Approximate values from a learned model for materials that may not exist

Calculations on amorphous Si-Al-O-N (cation ratio Si:Al = 71:29, N/(N+O) = 0.43) with ML-r2SCAN+rVV10 (remark: a learned potential made the glass) yield a ΔE_form of -2.12 eV atom⁻¹.